Output of a DFT surrogate for possibly hypothetical materials (not calculations):

ML-r2SCAN+rVV10 run on Y4Mn3SnSe7 in Pmmm, orthorhombic finished: ΔE_f = -1.5 eV per atom